ScSiSe3 [R-3], selenium-site arsenic
functional: ML-HSE06
remark: further charges may be stable
transition level above valence band (0/-1): 1.07 eV

barium orthosilicate (Ba2SiO4) [Pnma]
functional: ML-r2SCAN
shear modulus: 37.3 GPa

BO2N [R3m], (11-20) facet
functional: ML-r2SCAN
surface energy: 0.38 J/m2

Al2Ca4AgLiS8 [P21], (201) facet
functional: ML-r2SCAN
ionization energy: 5.09 eV

cubic ThO2(111)/tetragonal InGaAs2(100) [zincblende (110)] junction
functional: ML-r2SCAN+rVV10 with HSE06 band edges
valence offset (film less substrate): -3.03 eV

Ba(110) on C-ended Ti3AlC(001) (antiperovskite structure)
functional: ML-r2SCAN+rVV10
remark: this method failed a lab check
work of separation: 1.58 J/m²

tetragonal AgGaS2(101) covered by monoclinic As2Se3(010)
functional: ML-r2SCAN+rVV10
remark: this method failed a lab check
work of separation: 0.36 J/m²

PdIn [Pm-3m], (110) surface
functional: ML-r2SCAN
surface energy: 0.88 J/m2

amorphous Se0.86Si0.07As0.07
functional: ML-HSE06
remark: a learned potential made the glass
estimated gap without tail states: 2.30 eV

ordered Cs1.5Na0.5Re3C3N3S4 [Pmna]
functional: ML-HSE06
estimated band gap: 3.01 eV

sodium strontium oxide (Na6SrO4) [P42/nmc]
functional: ML-r2SCAN
mean electron mass: 0.42 m_e

amorphous In0.64Ge0.22Sn0.14O1.68
functional: ML-r2SCAN
remark: a learned potential made the glass
static dielectric constant: 14.4